## monoclinic Ac1 O6 Ra2 Ta1 (space group #12)
ML-HSE results
electronic part of the relative permittivity (ε_el): 4.04